Estimates for ideal, clean interfaces

Calculations on titanium dioxide (101) (I41/amd) on a monoclinic hafnium triselenide (10-1) substrate with surrogate r2SCAN+rVV10 yield a work of separation (WoS) of 0.69 J/m^2.
Calculations on trigonal tantalum hemicarbide (01-11) on a tetragonal Mg2NF(001) substrate with surrogate r2SCAN+rVV10 (remark: this method failed a lab check: work of separation) yield a work of separation (WoS) of 1.63 J/m^2.